Estimated by a model fitted to DFT

At the ML-predicted r²SCAN+rVV10 level, a hexagonal YCu5(11-21)/hexagonal Nb2AlC(0001) junction shows a work of separation of 3.9 J/m².

According to ML-predicted r²SCAN+rVV10, the Ni2Si(100)–Pd(111) interface (remark: this method has passed no lab check, and failed one on pairs that react) has a work of separation of 4 J/m².

At the ML-predicted r²SCAN+rVV10 level, a L12 VRh3(100)/chalcopyrite CaGeN2(001) junction (remark: this method failed a lab check: work of separation) shows a work of separation of 3.3 J/m².

According to ML-predicted r²SCAN+rVV10, a CsCl-type TiRe(100)/orthorhombic Nb2C(201) junction has a work of separation of 6.6 J/m².

According to ML-predicted r²SCAN+rVV10, a cubic LuPd(100)/trigonal CaMg2Sb2(0001) junction (remark: this method failed a lab check: work of separation) has a work of separation of 1.5 J/m².

According to ML-predicted r²SCAN+rVV10, Pa-3 PdAs2(100) on P-3m1 Ag2F(10-10) has a work of separation of 1.2 J/m².

At the ML-predicted r²SCAN+rVV10 level, a cubic Laves phase HfMo2(100)/monoclinic HfSe3(10-1) junction (remark: this method failed a lab check: work of separation) shows a work of separation of 3.4 J/m².

At the ML-predicted r²SCAN+rVV10 level, the Li3PO4(010)–K(110) interface (remark: this method failed a lab check: a work of adhesion's change between two substrates) shows a work of separation of 0.4 J/m².

According to ML-predicted r²SCAN+rVV10, a cubic TaN(100)/monoclinic Pb2O3(100) junction (remark: this method failed a lab check: work of separation) has a work of separation of 2.7 J/m².

According to ML-predicted r²SCAN+rVV10, the B-terminated YB2(0001)–RuAl(110) interface (remark: this method has passed no lab check, and failed one on pairs that react) has a work of separation of 5.5 J/m².

At the ML-predicted r²SCAN+rVV10 level, Pm-3m FeRh(110) on Fm-3m NaBr(100) (remark: this method failed a lab check: work of separation) shows a work of separation of 0.7 J/m².

At the ML-predicted r²SCAN+rVV10 level, Fm-3m ErSb(100) on Pmmn Cu3Sn(021) shows a work of separation of 1.4 J/m².